Estimates, from a fitted model

"LiDySe2","ML-estimated heat conductivity","0.0191 W/(cm K)"

"Sr2HfS3F2","ML-estimated heat conductivity","0.0199 W/(cm K)"

"rhombohedral Na<sub>3</sub>SbTe<sub>3</sub> (space group R3m, no. 160)","ML-estimated heat conductivity","0.0081 W/(cm K)"